Machine-learning estimates, not calculations

1. R-3m AgScO2 (0001)/Fd-3m Si (100): estimated r²SCAN+rVV10 work of separation 2.03 J/m²
2. Fm-3m Au(111) on R-3m PdCoO2(0001): estimated r²SCAN+rVV10 work of separation 3.57 J/m²
3. R-3m B6P (10-11)/Pnma SrY2O4 (101): estimated r²SCAN+rVV10 work of separation 1.88 J/m²
4. Pnnm NiSb2 (010)/P-1 HfZrO4 (001) [baddeleyite (001)]: estimated r²SCAN+rVV10 (remark: this method failed a lab check: work of separation) work of separation 0.6 J/m²
5. I4/mcm Mo2B (001)/P2_1/c Ca3WO6 (010): estimated r²SCAN+rVV10 (remark: this method failed a lab check: work of separation) work of separation 2.09 J/m²
6. I4/mmm In (110)/P-6m2 MoC (10-10): estimated r²SCAN+rVV10 work of separation 1.88 J/m²
7. P-6m2 WC(10-10) on P-6m2 MoP(0001): estimated r²SCAN+rVV10 work of separation 5.92 J/m²
8. I4/mcm Fe2B (001)/Pm-3m FeRh (111): estimated r²SCAN+rVV10 work of separation 4.61 J/m²
9. I4_1md TaAs (101)/P2_1/m Ir4Si5 (001): estimated r²SCAN+rVV10 work of separation 3.02 J/m²
10. P2_13 CoSi (111)/F-43m TaRuSb (110): estimated r²SCAN+rVV10 (remark: this method failed a lab check: work of separation) work of separation 3.49 J/m²
11. Ce (111) in contact with TaSi2 (0001): estimated r²SCAN+rVV10 (remark: this method has passed no lab check, and failed one on pairs that react) work of separation 3.26 J/m²
12. Fm-3m NbC (100)/I-42m Cu2CdSiTe4 (001): estimated r²SCAN+rVV10 (remark: this method failed a lab check: work of separation) work of separation 1.01 J/m²
13. P-3m1 CaMg2Sb2 (0001)/R-3m TlErS2 (0001): estimated r²SCAN+rVV10 work of separation 0.29 J/m²
14. Pnma PdSi (011)/I4/mmm K2HgO2 (110): estimated r²SCAN+rVV10 (remark: this method failed a lab check: work of separation) work of separation 2.08 J/m²
15. I4/m Ti5Te4(110) on Ibam Ba2ZnBi2(010): estimated r²SCAN+rVV10 (remark: this method failed a lab check: work of separation) work of separation 0.57 J/m²
16. Fe (110) in contact with SrO (001): estimated r²SCAN+rVV10 (remark: this method failed a lab check: a work of adhesion's change between two substrates) work of separation 1.15 J/m²
17. R-3m PdCoO2(01-15) on Fm-3m Ni(111): estimated r²SCAN+rVV10 work of separation 2.43 J/m²
18. P-4m2 InGaP2 (100) [zincblende (110)]/Pnma CaZrO3 (001): estimated r²SCAN+rVV10 work of separation 1.27 J/m²
19. I4_1/amd Sn (110)/Fm-3m Al (110): estimated r²SCAN+rVV10 work of separation 1.53 J/m²
20. Fd-3m Ge (100)/Pm-3m KZnF3 (100): estimated r²SCAN+rVV10 work of separation 0.85 J/m²
21. Fm-3m Co2MnSi (111)/Cmcm TiSi2 (010): estimated r²SCAN+rVV10 work of separation 4.47 J/m²
22. P6_3/mcm Y5Si3 (0001)/R3m Sb2TeSe2 (0001): estimated r²SCAN+rVV10 (remark: this method failed a lab check: work of separation) work of separation 2.29 J/m²
23. R-3c Ni3C (10-14)/P6_3/mmc Tb (10-11): estimated r²SCAN+rVV10 work of separation 4.44 J/m²
24. P6_3/mmc La (0001)/Fm-3m TaC (100): estimated r²SCAN+rVV10 work of separation 2.45 J/m²
25. Pm-3m HoHg (110)/Pnma Ca3SiO (100): estimated r²SCAN+rVV10 (remark: this method failed a lab check: work of separation) work of separation 1.48 J/m²
26. Fm-3m PtIn2 (111)/P4/nmm LaSF (101): estimated r²SCAN+rVV10 (remark: this method failed a lab check: work of separation) work of separation 0.69 J/m²
27. Fm-3m Pt (100)/I-42d AgInSe2 (103): estimated r²SCAN+rVV10 (remark: this method failed a lab check: work of separation) work of separation 2.31 J/m²
28. Cmcm CrB(010) on Cmcm BaPd(010): estimated r²SCAN+rVV10 work of separation 1.56 J/m²
29. Pmmn Cu3Al(021) on Fm-3m MgO(100): estimated r²SCAN+rVV10 (remark: this method failed a lab check: work of separation) work of separation 0.83 J/m²
30. Fd-3m HfMo2 (100)/P2_1/m ZrTe3 (001): estimated r²SCAN+rVV10 work of separation 2.34 J/m²
31. I-4 Ni3P (110)/Pnnm CaCl2 (100): estimated r²SCAN+rVV10 (remark: this method failed a lab check: work of separation) work of separation 0.57 J/m²
32. P-4m2 InGaSb2 (100) [zincblende (110)]/P-3m1 MgCl2 (0001): estimated r²SCAN+rVV10 work of separation 0.16 J/m²